Surrogate-model predictions

TiO₂(101) (P4₂/mnm) grown on tetragonal HfO₂(001) / ML-predicted r2SCAN+rVV10 / ideal work of separation 1.87 J m-2
Fd-3m C(110) on R-3m KSmS2(0001) / ML-predicted r2SCAN+rVV10 / ideal work of separation 0.39 J m-2
R-3m Ba3As2O8(0001) on Fm-3m KI(110) / ML-predicted r2SCAN+rVV10 / ideal work of separation 0.37 J m-2
Re(0001)/WB(110) stack / ML-predicted r2SCAN+rVV10 (remark: this method has passed no lab check, and failed one on pairs that react) / ideal work of separation 4.53 J m-2